# Values estimated by a neural network (not first-principles results)

| Compound | Symmetry | Functional | Shear modulus G [GPa] |
|---|---|---|---|
| KNaGdCu3Te4 | P21/c, no. 14 | ML-r²SCAN+rVV10 | 18.9 |
| Sr2Gd2Zn2Ti2O11 | Pmc21, no. 26 | ML-r²SCAN+U | 74 |
| YNiPtAg | Pmmm | ML-r2SCAN meta-GGA | 53 |
| Sc3Ni4As4 | Immm, no. 71 | ML-r2SCAN meta-GGA | 71 |
| CaTa2N3 | P63/mcm, no. 193 | ML-r2SCAN meta-GGA | 184 |
| Nb14Cr2Pd16Pt7Rh | P-62m, no. 189 | ML-r²SCAN+rVV10 | 86 |
| Li3OBr | Pm-3m | ML-r2SCAN meta-GGA | 41.8 |
| Sc5MoB9 | Cmcm | ML-r2SCAN meta-GGA | 182 |
| Ge2Ir4Si3 | P-1, no. 2 | ML-r2SCAN meta-GGA | 93 |
| Sr3O2(BiO4) | Cm, no. 8 | ML-r2SCAN meta-GGA | 27.7 |
| Li2AlPt4Ga3 | P-4m2 | ML-r2SCAN meta-GGA | 39.3 |
| Sc2Ni2Al | C2/c, no. 15 | ML-r2SCAN meta-GGA | 40.0 |